Neural-network predictions for materials that may not exist (not simulated directly).

Within ML-r2SCAN+rVV10, Li$_2$CaPbCl$_6$ in R3, rhombohedral is found to have a m$_h$* of 3.9 m₀.

Within ML-r²SCAN, Rb$_3$Pb$_2$PaO$_6$ in P-3m1, trigonal is found to have a m$_h$* of 2.00 m₀.

Within ML-r²SCAN, BaMgPdPtO$_6$ in P-31m, trigonal is found to have a m$_h$* of 3.3 m₀.

Within ML-r2SCAN+rVV10, Na2TlSbBr6 in R3 is found to have a m$_h$* of 0.94 m₀.

Ba2SnHgGe2Te7 in P-31m was studied in ML-r2SCAN+rVV10, where its m$_h$* equals 0.75 m₀.

Within ML-r²SCAN, Sr$_2$Zr$_7$SnRu$_4$O$_{28}$ in P-1, triclinic is found to have a m$_h$* of 11.6 m₀.

Within ML-r2SCAN, averaged at 300 K, over all directions, LaZrPN4 in P21/m is found to have an average effective mass of holes of 1.27 m₀.

Within ML-r2SCAN+rVV10, without spin-orbit coupling, averaged at 300 K, over all directions, K$_2$SrPbSe$_3$S$_2$ in P2$_1$/c, monoclinic is found to have an average effective mass of holes of 1.47 m₀.